Estimated by a model fitted to DFT

Task: estimate the ML-predicted r²SCAN+rVV10 result for a film of Ta3Al2C(110) on LaMg(100).
Answer: work per unit area to separate the interface into two free surfaces 2.9 J/m^2

Task: estimate the ML-predicted r²SCAN+rVV10 result for a film of MoSi2(110) on ZnSe(111)A (remark: this method failed a lab check: work of separation).
Answer: work per unit area to separate the interface into two free surfaces 1.1 J/m^2

Task: estimate the ML-predicted r²SCAN+rVV10 result for a film of CoAl(110) on MoB2(10-11).
Answer: work per unit area to separate the interface into two free surfaces 4.6 J/m^2

Q: What does ML-predicted r²SCAN+rVV10 give for a film of PtGe(011) on V(111)?
A: The work per unit area to separate the interface into two free surfaces is 4.1 J/m^2.

Task: estimate the ML-predicted r²SCAN+rVV10 result for P63/mmc Mo2GaC(0001) on Im-3m Fe(110).
Answer: work per unit area to separate the interface into two free surfaces 5.5 J/m^2

Task: estimate the ML-predicted r²SCAN+rVV10 result for a film of NaHF2(01-12) on PbBr2(001).
Answer: work per unit area to separate the interface into two free surfaces 0.3 J/m^2

Task: estimate the ML-predicted r²SCAN+rVV10 result for a film of Mo(100) on PtS2(0001) (remark: this method failed a lab check: work of separation).
Answer: work per unit area to separate the interface into two free surfaces 3 J/m^2

Q: What does ML-predicted r²SCAN+rVV10 give for a film of Cu2CdSiSe4(010) on Nd2O3(0001)?
A: The work per unit area to separate the interface into two free surfaces is 0.7 J/m^2.